A fitted model's guesses for possibly hypothetical materials (not simulated directly)

ML-r2SCAN meta-GGA run on Mn2PdAu (C2/m) finished: ħω_p = 3.72 eV
ML-r2SCAN meta-GGA run on Y3Ga2Ge3 (I4cm) finished: ħω_p = 2.87 eV